Rough figures, taken from calculations and perturbed at random.

The approximate r²SCAN (VASP, unrelaxed, k points: 8) prediction for the segregation energy E_seg from the bulk of the As-on-Si defect in atomic layer 4 (site 1, next to 4 Si atoms) of the Si/amorphous Ti0.33Si0.67 junction, sample 3 is -0.4 eV.
The VBM of WSSe relative to PtSeS obtained with approximate r²SCAN+rVV10 with HSE06 band edges for PtSeS on WSSe (remark: this method failed a lab check: barrier for holes) is about 1.59 eV.
Within approximate r²SCAN+rVV10 with HSE06 band edges, the VBM of ZrSeS relative to PtSTe for a PtSTe/ZrSeS heterobilayer (remark: unreliable, as it has next to no gap; this method failed a lab check: barrier for holes) comes to about -1.13 eV.
At the approximate HSE06 level, the (0/-1) level's depth below the conduction band minimum for Cd on In's site next to Zn on In's site in zinc-blende InP (F-43m) (remark: the host may rearrange around Cd_In–Zn_In(0); Cd_In–Zn_In(-1) may not be converged) is about 1.6 eV.
For the relative energy of the most stable configuration found at 4.93 Å separation (q = +2, closest pair set to zero) for Cl on Se's site next to Cl on Se's site in 2H-WSe2 (P63/mmc) (remark: Cl_Se–Cl_Se(+2) has its parts in two layers), the approximate r2SCAN value is -0.21 eV.
Method: approximate r²SCAN with HSE06 band edges; property: Schottky barrier Φn; structure: Pd3Pb/AlN(0001) (remark: this method failed its lab check); value: 2.7 eV.
According to approximate r2SCAN, the metastable (+1/0) level relative to the valence band maximum for the Ge–Si complex (GeY–SiY) in cubic Y2O3 equals about 2.56 eV.
Estimated binding energy of the complex (energy released on pairing) for (Be_Al-Li_Al)^0 formed from Be_Al^0 + Li_Al^0 for the Be–Li complex (BeAl–LiAl) in AlN (approximate r2SCAN): 0.11 eV.
Approximate r2SCAN migration barrier for 3D percolation for La migration by the interstitial mechanism in BeO (P63mc, wurtzite, charge +3): about 3.29 eV.
For the Mg–P complex (MgGa–PN) in GaN (remark: Mg_Ga–P_N(+5) may not be converged; Mg_Ga–P_N can rearrange into a lower defect), the (+5/0) level's depth below the conduction band minimum expected from approximate HSE06 is about 2.56 eV.
